We take the ML-estimated total thermal conductivity of SSbZn to be 2.99 W/(m K).

We take the ML-estimated band-gap energy of Hg4P2Cl3 to be 1.66 eV.

We take the ML-estimated band-gap energy of K4MgPt2O7 to be 1.79 eV.

We take the ML-estimated highest phonon frequency of CsHBr2 to be 1150 cm-1.